Formula, Symmetry, Method, Amorphous limit of the lattice thermal conductivity [W/(m·K)]
rhombohedral S₁₂TeY₆, "R-3, #148", ML-r2SCAN, 0.694